## AgCu2SbS4 (No. 121)
ML-r2SCAN results
rigidity modulus: 21.7 GPa

## Mg4TeO7 (F-43m)
ML-r2SCAN results
rigidity modulus: 53 GPa

## La8SiTe7 (No. 225)
ML-r²SCAN+rVV10 results
rigidity modulus: 30.0 GPa

## TaSc4 (No. 139)
ML-r2SCAN results
rigidity modulus: 36.4 GPa

## Hf2Ir9Sn (P2/m)
ML-r2SCAN results
rigidity modulus: 151 GPa

## Na2I3Br3O16 (No. 81)
ML-r2SCAN results
rigidity modulus: 11.2 GPa

## CaHf3N4 (No. 221)
ML-r2SCAN results
rigidity modulus: 183 GPa

## Sc6C3Ru2HF (P3m1)
ML-r2SCAN results
rigidity modulus: 63 GPa

## ScNiPt (No. 74)
ML-r2SCAN results
rigidity modulus: 78 GPa

## Rb3V3SiBi2O14 (No. 2)
ML-r2SCAN results
rigidity modulus: 20.2 GPa

## NaWSi2 (C2221)
ML-LDA results
rigidity modulus: 46.4 GPa

## TiPd3In (No. 123)
ML-r2SCAN results
rigidity modulus: 47.7 GPa